# A fitted model's guesses for materials that may not exist

| Formula | Symmetry | Case | Method | Monoisotopic lattice thermal conductivity [W/m-K] |
|---|---|---|---|---|
| BaAl2O6 | P-31m | absolute temperature 300 K | ML-DFT-r2SCAN | 8.8 |
| MgBe3TeSe3 | Pmn21 | at 300 K | ML-DFT-r2SCAN | 23.4 |